According to ML-r²SCAN+rVV10, In(101) on MgF2(101) (rutile type) (remark: this method failed a lab check) has an ideal work of separation (W_sep) of 0.32 J m⁻².

At the ML-DD-RSH-CAM level, an oxygen vacancy in Hf6SnTe3SO18 [C2/m] (remark: further charges may be stable) shows an acceptor ionization energy (1-/0) of 2.87 eV.

According to ML-r²SCAN+rVV10, Po8Ge3Sb10Pb3Se4 [P4/mmm] has an estimated electronic band gap of 0.00 eV.

According to ML-r²SCAN, amorphous In53Ba40Sn7 oxide (remark: a learned potential made the glass) has a static dielectric constant ε0 of 15.0.

At the ML-r²SCAN level, a SiMg(10-11) slab [P6_3/mmc] shows an electron work function of 3.66 eV.

At the ML-r²SCAN+rVV10 level, ML HfSe2/Bi(0001) shows an unrelaxed work of separation W_sep of 0.29 J m⁻².

According to ML-r²SCAN+U, Mn(NbO4)(OH) [P-1] has a me* of 3.0 mₑ.

According to ML-r²SCAN+rVV10, Ba2BiSbO6(0001) on Ag2O3(010) (remark: this method failed a lab check) has a separation work of 1.81 J m⁻².

According to ML-r²SCAN+rVV10, Pb(001) on Si3N4(10−10) (β-silicon nitride structure) (remark: this method failed a lab check) has an ideal work of separation (W_sep) of 1.08 J m⁻².

At the ML-r²SCAN level, CsLiMgP2O7 [Pna21] shows an effective mass of holes of 12.0 mₑ.

At the ML-r²SCAN level, crystalline V3AlN4 on top of a-HfO2 (remark: a learned potential made the glass) shows an unrelaxed work of separation of 1.98 J m⁻².

At the ML-r²SCAN level, Li4CaU3N8 [R-3m] shows an effective mass of holes of 1.62 mₑ.